# Properties predicted by machine learning for known or invented materials

Within ML-DFT-HSE06, a vanadium-on-Bi antisite defect in Ba2BiV3O11 [P-1] (remark: further charges may be stable) is found to have a trap level Et − Ev (0/−1) of 3.3 eV.

the In0.3125Al0.6875As0.1875P0.8125–In0.3125Ga0.6875As0.9375P0.0625 heterointerface grown on InP(001) was studied in ML-HSE06 + SOC (remark: this method failed a lab check), where its valence band offset Ev(first layer) − Ev(second layer) equals -0.5 eV.

Within ML-DFT-HSE06, HfPu2N4 [Cmcm] is found to have a predicted band-gap energy of 0.2 eV.

Within ML-r²SCAN with HSE06's shift, glassy Ta16.4Sc9.7Hf4.8Si1.3O67.8 (remark: a learned potential made the glass; this method failed a lab check) is found to have a predicted Tauc gap of 4.9 eV.

K4ScV3O8 [R-3m] was studied in ML-DFT-r2SCAN, where its mh* equals 6 mₑ.

In2Ga6Al [Cmmm] was studied in ML-DFT-r2SCAN, where its ħω_p equals 8.1 eV.

A substitutional terbium impurity at the germanium site in Ge4Te3Se [#160] was studied in ML-r²SCAN+rVV10 with HSE06 band edges (remark: further charges may be stable; 4f levels left out), where its trap level Et − Ev (+1/0) equals 0.5 eV.

the Cd0.25Mg0.75S–AlAs0.3125Sb0.6875 heterointerface grown on GaAs(001) was studied in ML-HSE06 + SOC (remark: this method failed a lab check), where its valence band offset Ev(first layer) − Ev(second layer) equals -2.5 eV.

the GaAs0.5625Sb0.4375–AlAs0.8125P0.1875 heterointerface grown on InP(001) was studied in ML-HSE06 + SOC (remark: this method failed a lab check), where its conduction band offset Ec(second layer) − Ec(first layer) equals 0.1 eV.

Within ML-r²SCAN+rVV10, melt-quenched amorphous titanium-iron (85 at.% Ti and 15 at.% Fe, mass density 2.478 g cm⁻³) (remark: a learned potential made the glass) is found to have an E of 109 GPa.

Within ML-r²SCAN+U, Cs2CdTiO4 [Pca21] (temp. 300 K) is found to have a lattice thermal conductivity κ_pure of isotopically pure material of 0.8 W/m-K.

Within ML-r²SCAN, quasi-harmonic to first order, Si2SnGeO8 [I41/amd] is found to have an αV/3 at room temperature (r2SCAN) of 4 10⁻⁶/K.